Surrogate-model predictions

When the I-vacancy pair (I_{O}–V_{O}) in monoclinic hafnium(IV) oxide (#14) is calculated with ML-predicted HSE06, the binding energy (positive if they attract) (I_O(-1) + v_O(-2) → I_O–v_O(-3)) is 1.33 eV.